Machine-learning estimates, not calculations

| formula | space group | case | theory | result |
|---|---|---|---|---|
| InGaZnO4 | No. 10 | aluminum atom occupying a zinc lattice site complexed with a vanadium interstitial defect, alloy with ordered site occupancy | surrogate DFT-HSE06 | binding energy for neutral defects (positive if bound) 0.09 eV |
| HfO2 | No. 29 | magnesium atom occupying a hafnium lattice site complexed with a tellurium atom occupying an oxygen lattice site (Mg(Hf)–Te(O)) | estimated DFT-HSE06 | binding energy for E_F at midgap (positive if bound) 0.79 eV |
| monoclinic ZrO2 | P21/c | Zn on Zr's site next to a vacancy of Zr | ML-predicted DFT-HSE06 | binding energy for neutral defects (positive if bound) 1.23 eV |
| zinc-blende GaAs | F-43m | Mn on Ga's site next to interstitial Mn | ML-predicted DFT-HSE06 | binding energy for E_F at the VBM (positive if bound) 0.87 eV |